Estimates, from a fitted model

# ML-estimated highest zone-center phonon frequency [THz]; ML-estimated Debye temperature [kelvin]
KRbPdC1.9N0.1 | 57.4 205
PrAl3Bi4O12 | 23.9 360
calcium magnesium tungsten sulfide Ca2MgWS6 | 13.8 301
barium carbide BaC | 33.9 162
MoO7TbV | 29.9 345
KAgSi2N2 | 29.3 396
ZrSiSe4 | 14.4 224
indium(III) chloride | 9.25 166
Rb6Zn3Ge3MoO14 | 25.8 288
CaCd2As0.3P1.7 | 7.99 303
zirconium yttrium oxide Zr0.7Y0.3O1.91 | 22.9 547
lithium silver chromium oxide Li3AgCr2O8 (P-3m1, trigonal) | 27.8 356
titanium indium nitride Ti3InN | 17.6 402
Rb2Cs2Cl6 | 7.13 124
cesium neodymium mercury bromide Cs3NdHg6Br18 | 7.15 105
B5C3N | 39.4 1238